Estimated by a model fitted to DFT

Hf₂S (0001) (P6₃/mmc)/ScGe (111) (Cmcm) stack
functional: surrogate r2SCAN+rVV10
work of separation: 2.86 J/m²

P-3m1 ZrTe2(0001) on F-43m AlP(111)A
functional: surrogate r2SCAN+rVV10
remark: this method failed a lab check: work of separation
work of separation: 0.52 J/m²

ZnS (110) (F4̄3m)/RbBr (100) (Fm3̄m) stack
functional: surrogate r2SCAN+rVV10
work of separation: 0.25 J/m²

NiSi (111) (Pnma)/RbO (011) (Immm) stack
functional: surrogate r2SCAN+rVV10
remark: this method failed a lab check: work of separation
work of separation: 0.59 J/m²